According to ML-r2SCAN, Cs4O4Os [C2/m] has a gap slope with pressure of -3 meV/GPa.
At the ML-r2SCAN level, Li2PRb [Fm-3m] shows a gap slope with pressure of 108 meV/GPa.
According to ML-r²SCAN+rVV10, O3S4Sc8Se4Te3 [P-1] has a gap slope with pressure of -21 meV/GPa.
At the ML-r²SCAN+rVV10 level, H8MnO7Si7 [C2/m] shows a gap slope with pressure of -121 meV/GPa.